Surrogate-model predictions

| compound | method | remark | result |
|---|---|---|---|
| P63/mmc Pm(0001) on Pnma PdGe(111) | surrogate r2SCAN+rVV10 | - | work of interfacial separation 3.18 J m⁻² |
| Co$_2$MnGa (100) [Fm$\bar{3}$m]/RuB$_2$ (110) [Pmmn] junction | surrogate r2SCAN+rVV10 | - | work of interfacial separation 4.3 J m⁻² |
| AgMg(110) on MgO(001) (rock salt structure) | surrogate r2SCAN+rVV10 | this method failed a lab check: a work of adhesion's change between two substrates | work of separation (WoS) 0.55 J m⁻² |
| Li$_3$Sb (110) [Fm$\bar{3}$m]/BP (110) [F$\bar{4}$3m] junction | surrogate r2SCAN+rVV10 | - | work of interfacial separation 1.11 J m⁻² |
| Ni (110) [Fm$\bar{3}$m]/K$_2$PdCl$_4$ (001) [P4/mmm] junction | surrogate r2SCAN+rVV10 | this method failed a lab check: work of separation | work of interfacial separation 1.35 J m⁻² |
| In$_4$Te$_3$ (010) [Pnnm]/InGaSb$_2$ (001) [P$\bar{4}$m2] [zincblende (100)] junction | surrogate r2SCAN+rVV10 | - | work of interfacial separation 0.39 J m⁻² |
| I4/mmm Bi2O2Te(112) on P3121 BaZnO2(10-10) | surrogate r2SCAN+rVV10 | - | work of interfacial separation 1.51 J m⁻² |
| Mo$_5$Si$_3$ (101) [I4/mcm]/Al (111) [Fm$\bar{3}$m] junction | surrogate r2SCAN+rVV10 | - | work of interfacial separation 3.38 J m⁻² |
| Al (100) [Fm$\bar{3}$m]/NiTe$_2$ (0001) [P$\bar{3}$m1] junction | surrogate r2SCAN+rVV10 | - | work of interfacial separation 0.89 J m⁻² |
| CoAl (110) [Pm$\bar{3}$m]/SiSe$_2$ (110) [Ibam] junction | surrogate r2SCAN+rVV10 | this method failed a lab check: work of separation | work of interfacial separation 0.46 J m⁻² |
| I4/mmm MoSi2(110) on I4/mmm NbPd3(001) | surrogate r2SCAN+rVV10 | - | work of interfacial separation 4.48 J m⁻² |
| Cmcm TaB(111) on Fm-3m Ir2P(100) | surrogate r2SCAN+rVV10 | - | work of interfacial separation 6.04 J m⁻² |
| Ti$_3$AlC (110) [Pm$\bar{3}$m]/InGaN$_2$ (100) [Pmc2$_1$] [wurtzite (11-20)] junction | surrogate r2SCAN+rVV10 | this method failed a lab check: work of separation | work of interfacial separation 3.47 J m⁻² |
| P4/mmm MnGa(001) on I4/mcm Mo5Si3(110) | surrogate r2SCAN+rVV10 | - | work of interfacial separation 4.06 J m⁻² |
| TiRu (100) [Pm$\bar{3}$m]/MgSb$_2$O$_6$ (001) [P4$_2$/mnm] junction | surrogate r2SCAN+rVV10 | this method failed a lab check: work of separation | work of interfacial separation 5.45 J m⁻² |
| HoTl (110) [Pm$\bar{3}$m]/In$_2$O$_3$ (110) [Ia$\bar{3}$] junction | surrogate r2SCAN+rVV10 | this method failed a lab check: work of separation | work of interfacial separation 3.25 J m⁻² |
| Pt$_3$Sn (111)/HfGeO$_4$ (001) interface | surrogate r2SCAN+rVV10 | this method failed a lab check: a work of adhesion's change between two substrates | work of separation (WoS) 0.81 J m⁻² |
| LaPt$_2$ (111) [Fd$\bar{3}$m]/Au (100) [Fm$\bar{3}$m] junction | surrogate r2SCAN+rVV10 | - | work of interfacial separation 2.84 J m⁻² |
| NaNO$_3$ (10$\bar{1}$4) [R$\bar{3}$c]/Ba$_2$TiO$_4$ (10$\bar{1}$) [P2$_1$/c] junction | surrogate r2SCAN+rVV10 | - | work of interfacial separation 0.73 J m⁻² |
| V$_3$Sb (110) [Pm$\bar{3}$n]/Nb$_3$Al$_2$C (110) [P4$_1$32] junction | surrogate r2SCAN+rVV10 | - | work of interfacial separation 5.33 J m⁻² |
| Mo (110) [Im$\bar{3}$m]/AgInSe$_2$ (101) [I$\bar{4}$2d] junction | surrogate r2SCAN+rVV10 | this method failed a lab check: work of separation | work of interfacial separation 2.44 J m⁻² |
| LaS (100) [Fm$\bar{3}$m]/InGaSb$_2$ (001) [P$\bar{4}$m2] [zincblende (100)] junction | surrogate r2SCAN+rVV10 | this method failed a lab check: work of separation | work of interfacial separation 1.28 J m⁻² |
| Th (111) [Fm$\bar{3}$m]/YIr$_2$ (110) [Fd$\bar{3}$m] junction | surrogate r2SCAN+rVV10 | - | work of interfacial separation 4.18 J m⁻² |
| Bi$_4$Se$_3$ (0001) [R$\bar{3}$m]/Rb$_2$O (111) [Fm$\bar{3}$m] junction | surrogate r2SCAN+rVV10 | this method failed a lab check: work of separation | work of interfacial separation 0.4 J m⁻² |